Machine-learning estimates, not calculations

Selenium on the oxygen site paired with tantalum substituting for hafnium in polar orthorhombic HfO2 was studied in ML-estimated HSE06, where its complex binding energy for total charge -5 equals 1.07 eV.
A missing S atom next to an extra, interstitial Mo atom in 2H-MoS2 was studied in estimated HSE06 (remark: shallow levels aren't counted), where its +1/0 ionization level above the VBM equals 0.49 eV.
Al substituting for La paired with Nb on the La site in hexagonal La2O3 was studied in ML-estimated HSE06, where its complex binding energy for total charge -1 equals 0.32 eV.
Within surrogate HSE06, the Sc_Ga-W_Ga pair in alpha-GaN (remark: shallow levels aren't counted) is found to have a +1/0 level, VBM-referenced of 2.9 eV.
A P atom occupying a Si site next to a S atom occupying a C site in 3C-SiC [F-43m] was studied in estimated HSE06 (remark: shallow levels aren't counted), where its +3/+2 transition level relative to the CBM (downward) equals 0.67 eV.
Within estimated DFT-HSE06, interstitial vanadium diffusion in diamond-cubic Si [No. 227] (triply positive) is found to have a migration barrier of 1.35 eV.
Within surrogate HSE06, substitutional C on the O site paired with a single Y atom replacing Sr at nearest-neighbour distance in tetragonal SrTiO3 [I4/mcm] is found to have a Fermi-level-dependent binding energy at the conduction band's bottom of 0.09 eV.
A Zn_Si substitution beside Ga on the Si site in β-Si3N4 [P63/m] was studied in ML-HSE06, where its pair binding energy (Ga_Si(-1) + Zn_Si(-1) → Ga_Si–Zn_Si(-2)) equals -0.38 eV.
Within ML-predicted HSE06, a nearest-neighbor pair of a zirconium atom occupying an indium site and substitutional lithium on the indium sublattice in bixbyite In2O3 [Ia-3] (remark: shallow levels aren't counted) is found to have a transition level above valence band (+1/0) of 0.61 eV.
Substitutional Mg on the Al site paired with one S atom in place of a host O atom at nearest-neighbour distance in alpha-Al2O3 was studied in surrogate HSE06 (remark: shallow levels aren't counted), where its energy of the 0/-1 transition above the valence band top equals 2.42 eV.
Within surrogate HSE06, Sb on Ge's site next to interstitial Na in diamond-cubic Ge is found to have a binding energy, neutral complex from neutral partners of -0.03 eV.
The Y_In-V_Ga complex in crystalline InGaZnO4, with Ga and Zn ordered in rows was studied in ML-HSE06 (remark: shallow levels aren't counted), where its transition level above valence band (0/-3) equals 1.67 eV.
Within ML-predicted HSE06, the P_Al-Y_Al pair in w-AlN (remark: shallow levels aren't counted) is found to have a position of the 0/-2 level above the VBM of 4.87 eV.
A P atom occupying a Hf site beside Ga on the Zr site in Hf0.5Zr0.5O2 in hafnia's polar orthorhombic form, with Hf and Zr in alternate (001) planes was studied in estimated HSE06 (remark: shallow levels aren't counted), where its ε(-2/-4) referenced to the valence band edge equals 5.09 eV.
Within estimated r2SCAN, interstitial lutetium diffusion in SnO [P4/nmm] (tetragonal, charge +3) is found to have a migration barrier of 1.06 eV.
Within ML-estimated HSE06, an extra Fe atom between lattice sites in the first coordination shell of In substituting for Ga in CuAu-I ordered InGaAs2 (an ordered alloy) is found to have a binding energy (positive if they attract) (In_Ga(0) + Fe_i(+1) → In_Ga–Fe_i(+1)) of 0.08 eV.